Calculated results with some random noise added

A Fe–vacancy defect pair (Fe(Ga)–v(Ga)) in GaN (gallium(III) nitride) was studied in approximate HSE06, where its E(-1/-2) - E_VBM equals 1.01 eV.